crystal & symmetry & system & functional & remark & result \\
\hline
ZnS(001) contacted by FeB4 & - & - & ML-r2SCAN with HSE06 band edges & this method failed a lab check & ΦBn 1.2 eV \\
BaCdAs4 & P-1 & - & ML-r²SCAN & - & B0 39 GPa \\
(010)-oriented CaNdGaSe4 surface & Cmcm & - & ML-BEEF-vdW, on RPBE's structures & - & H adsorption energy (BEEF-vdW) 1.0 eV \\
Ba4Ni9Sb2Rh3 & P-62m & - & ML-r²SCAN & - & ΔEf -0.2 eV per atom \\
Cu2BeSiS4 & Pmn21 & - & ML-r²SCAN & - & estimated band gap 2.0 eV \\
Tl(0001)–Bi2Te3 monolayer interface & - & - & ML-r2SCAN+rVV10 & - & work of adhesion W_adh for rigid separation 0.5 J/m2 \\
AlNbO4 & Pbcn & vacant niobium site & an ML model of the study of a defect (r2SCAN, against HSE06's band edges) & further charges may be stable & defect formation energy at mid-gap under the most favorable growth conditions 6.2 eV \\
non-crystalline silicon boron potassium oxide (B/(Si+B+K) = 0.48, K/(Si+B+K) = 0.04) & - & - & ML-r2SCAN+rVV10 & a learned potential made the glass & per-atom formation energy -2.8 eV per atom \\
LaAu2Ga & P63/mmc & - & ML-r²SCAN & - & room-temperature resistivity 43 μΩ-cm \\
Ba0.5Sr0.5Ti0.5Ge0.5O3/Ag0.5K0.5SbO3 heterostructure, coherently strained to (001)-oriented AgTaO3 & - & - & an ML model of a dielectric-dependent hybrid+SOC & this method failed a lab check & Ev(Ba0.5Sr0.5Ti0.5Ge0.5O3) - Ev(K0.5Ag0.5SbO3) -0.3 eV \\
non-crystalline tantalum aluminum oxide (Al/(Ta+Al) = 0.26) & - & - & ML-r²SCAN & a learned potential made the glass & DC dielectric constant 15 \\
SrPt2Al9 & I41/amd & - & ML-r²SCAN & - & ΔEf -0.5 eV per atom \\